Surrogate-model predictions

BaF2 (110) on a CsO (010) substrate by ML-r2SCAN+rVV10 => work of separation (WoS) 0.46 J/m²
Immm Sr2PdO3(001) on P-3m1 Pr2O3(0001) by ML-r2SCAN+rVV10 => work of separation (WoS) 1.16 J/m²